Estimated by a model fitted to DFT

Within ML-predicted HSE, Y on In's site next to interstitial Cr in zinc-blende InP [F-43m] (remark: shallow levels aren't counted) is found to have an ε(+1/+2) − E<sub>v</sub> of 0.45 eV.

Ti<sub>Zr</sub>-N<sub>i</sub> in baddeleyite (ZrO<sub>2</sub>) was studied in surrogate HSE (remark: shallow levels aren't counted), where its ε(+1/+2) − E<sub>v</sub> equals 1.97 eV.

Within estimated HSE, Nb on Ga's site next to Ni on Ga's site in zinc-blende GaAs [F-43m] (remark: shallow levels aren't counted) is found to have an ε(0/+1) − E<sub>v</sub> of 0.63 eV.

Ca<sub>Al</sub>-P<sub>Al</sub> in alpha-Al<sub>2</sub>O<sub>3</sub> [R-3c] was studied in ML-predicted HSE (remark: shallow levels aren't counted), where its ε(+2/+3) − E<sub>v</sub> equals 0.06 eV.

Ge<sub>Zn</sub>-H<sub>i</sub> in wurtzite ZnO [P6<sub>3</sub>mc] was studied in surrogate HSE (remark: shallow levels aren't counted), where its ε(+1/+3) − E<sub>v</sub> equals 1.65 eV.

Within estimated HSE, In<sub>Si</sub>-v<sub>N</sub> in beta-Si<sub>3</sub>N<sub>4</sub> (remark: shallow levels aren't counted) is found to have an ε(-1/0) − E<sub>v</sub> of 3.43 eV.

Be<sub>Si</sub>-Ge<sub>C</sub> in 3C-SiC [F-43m] was studied in ML-predicted HSE (remark: shallow levels aren't counted), where its ε(+1/+2) − E<sub>v</sub> equals 0.14 eV.

Within estimated HSE, Ge on Si's site next to Lu on Si's site in α-quartz SiO2 [P3221] (remark: shallow levels aren't counted) is found to have an ε(-1/0) − E<sub>v</sub> of 2.02 eV.

Within surrogate HSE, v<sub>N</sub>-v<sub>N</sub> in Si<sub>2</sub>N<sub>2</sub>O [Cmc2<sub>1</sub>] (remark: shallow levels aren't counted) is found to have an ε(0/+1) − E<sub>v</sub> of 2.29 eV.

Na<sub>In</sub>-v<sub>O</sub> in cubic In<sub>2</sub>O<sub>3</sub> was studied in ML-predicted HSE (remark: shallow levels aren't counted), where its ε(+1/+2) − E<sub>v</sub> equals 0.21 eV.

Within ML-HSE, C<sub>Ti</sub>-Cu<sub>Sr</sub> in antiferrodistortive SrTiO<sub>3</sub> (remark: shallow levels aren't counted) is found to have an ε(+1/+2) − E<sub>v</sub> of 0.52 eV.

C<sub>B</sub>-Na<sub>i</sub> in hexagonal BN was studied in ML-HSE (remark: shallow levels aren't counted), where its ε(-2/-1) − E<sub>v</sub> equals 5.48 eV.

Within ML-predicted HSE, As<sub>Ge</sub>-P<sub>Ge</sub> in alpha-quartz GeO<sub>2</sub> (remark: shallow levels aren't counted) is found to have an ε(0/+2) − E<sub>v</sub> of 3.42 eV.

Within surrogate HSE, a pair made of fluorine at an interstitial site and vanadium at an interstitial site in 2H-MoS<sub>2</sub> [P6<sub>3</sub>/mmc] (remark: shallow levels aren't counted) is found to have an ε(0/+1) − E<sub>v</sub> of 1.16 eV.

Na<sub>Zn</sub>-v<sub>Ga</sub> in InGaZnO<sub>4</sub> [P2/m] (compositionally ordered alloy) was studied in estimated HSE (remark: shallow levels aren't counted), where its ε(0/+1) − E<sub>v</sub> equals 0.57 eV.

Within surrogate HSE, Mg on Zr's site next to N on O's site in HfZrO4 [Pc] (an ordered alloy) (remark: shallow levels aren't counted) is found to have an ε(-1/0) − E<sub>v</sub> of 2.45 eV.

Within ML-predicted HSE, Mo on Sc's site next to interstitial Cu in cubic Sc2O3 [Ia-3] (remark: shallow levels aren't counted) is found to have an ε(0/+1) − E<sub>v</sub> of 4.52 eV.

Mo<sub>W</sub>-Sn<sub>W</sub> in 2H-WS<sub>2</sub> [P6<sub>3</sub>/mmc] was studied in ML-HSE (remark: shallow levels aren't counted), where its ε(-2/-1) − E<sub>v</sub> equals 0.6 eV.

As<sub>C</sub>-Fe<sub>i</sub> in cubic diamond (C) was studied in estimated HSE (remark: shallow levels aren't counted), where its ε(0/+1) − E<sub>v</sub> equals 2.84 eV.

Within ML-estimated HSE, Fe<sub>i</sub>-O<sub>i</sub> in monoclinic HfO<sub>2</sub> [P2<sub>1</sub>/c] (remark: shallow levels aren't counted) is found to have an ε(+1/+2) − E<sub>v</sub> of 1.75 eV.

Within ML-HSE, S on O's site next to interstitial F in HfSiO4 [I41/amd] (remark: shallow levels aren't counted) is found to have an ε(+1/+2) − E<sub>v</sub> of 1.56 eV.

Ge<sub>Si</sub>-Pt<sub>Si</sub> in diamond cubic Si was studied in estimated HSE (remark: shallow levels aren't counted), where its ε(-1/0) − E<sub>v</sub> equals 0.93 eV.

Y<sub>Ga</sub>-F<sub>i</sub> in β-Ga<sub>2</sub>O<sub>3</sub> [C2/m] was studied in ML-estimated HSE (remark: shallow levels aren't counted), where its ε(0/+1) − E<sub>v</sub> equals 0.45 eV.

Ta on Ca's site next to Te on F's site in CaF2 [Fm-3m] was studied in ML-HSE (remark: shallow levels aren't counted), where its ε(+5/+6) − E<sub>v</sub> equals 1.56 eV.

Within ML-HSE, interstitial Co next to interstitial Fe in wurtzite BeO [P63mc] (remark: shallow levels aren't counted) is found to have an ε(-1/0) − E<sub>v</sub> of 7.51 eV.

Within surrogate HSE, C on O's site next to interstitial F in ceria (CeO2) [Fm-3m] (remark: shallow levels aren't counted) is found to have an ε(+3/+5) − E<sub>v</sub> of 1.85 eV.

Zr<sub>Y</sub>-Be<sub>i</sub> in C-type Y<sub>2</sub>O<sub>3</sub> was studied in ML-HSE (remark: shallow levels aren't counted), where its ε(-1/0) − E<sub>v</sub> equals 5.32 eV.

Be<sub>Ga</sub>-Mn<sub>i</sub> in wurtzite GaN was studied in ML-estimated HSE (remark: shallow levels aren't counted), where its ε(-1/0) − E<sub>v</sub> equals 3.11 eV.

Within ML-predicted HSE, Cd on Mg's site next to Sc on Mg's site in MgO [Fm-3m] (remark: shallow levels aren't counted) is found to have an ε(0/+1) − E<sub>v</sub> of 5.92 eV.

Sn on La's site next to Zr on La's site in hexagonal La2O3 [P-3m1] was studied in ML-predicted HSE (remark: shallow levels aren't counted), where its ε(0/+2) − E<sub>v</sub> equals 3.56 eV.

Within ML-estimated HSE, Ga on Al's site next to interstitial Fe in wurtzite AlN [P63mc] (remark: shallow levels aren't counted) is found to have an ε(0/+1) − E<sub>v</sub> of 3.4 eV.

Within ML-HSE, Al<sub>Zn</sub>-C<sub>Zn</sub> in cubic ZnSe (remark: shallow levels aren't counted) is found to have an ε(-1/+1) − E<sub>v</sub> of 1.86 eV.